Provenance: each value below was estimated by a machine-learned model emulating the named method, and none was calculated or measured. Some random noise has been added.

When the Sb/Si(100) interface with an extra N atom between lattice sites (remark: an idealized interface) is treated with estimated r2SCAN meta-GGA, the dopant segregation energy is -1.11 eV.
For reference, the estimated HSE06 hybrid DFT binding energy (positive if they attract) (between neutral defects) for a vacant indium site paired with selenium at the arsenic position (VIn–SeAs) in CuAu-type In0.5Ga0.5As (alloy in an ordered configuration) is 1.12 eV.
The work of separation (relaxed, with the impurity staying on whichever surface gives the lower energy) that estimated r2SCAN+rVV10 assigns to Cu<sub>3</sub>Au(111) bonded to IrO<sub>2</sub>(110) with 4.2e14 atoms/cm² of C in between (remark: this method has passed no lab check, and failed one on pairs that react) is 2.2 J/m^2.
For an interstitial Al atom at the boundary between Ge(111) and a film of PtGe<sub>2</sub> (CaCl2 type) (remark: an idealized interface), estimated r2SCAN meta-GGA gives the interface segregation energy (referenced to the dopant inside the semiconductor, negative if the best interface site attracts it) as -2.4 eV.
Estimated r2SCAN meta-GGA puts the relaxed adhesion energy (work per area to split the interface, minimized over which surface keeps the impurity) for the Pb(001)/YF<sub>3</sub>(001) stack with 8.4e14 atoms/cm² of Cr between the layers (remark: not checked against measurements) at 0.62 J/m^2.
For the TiN(001)/ThO<sub>2</sub>(110) junction incorporating a sheet density of 6.0e14 O atoms per cm² (remark: not checked against measurements), the estimated r2SCAN meta-GGA relaxed separation energy per unit area is 1.0 J/m^2.
The estimated r2SCAN+rVV10 impurity-modified work of separation for Hf-terminated SrHfO<sub>3</sub>(101) covered first with 1/2 ML of H and then with Sn(100) (remark: this method failed a lab check: a work of adhesion's change between two substrates) is 0.6 J/m^2.
Using estimated HSE06 hybrid DFT, we find that the complex binding energy for neutral pair from neutral constituents (isolated defects minus complex) for the Ru_Ge-Br_Ge associate in α-germanium is about 1.2 eV.
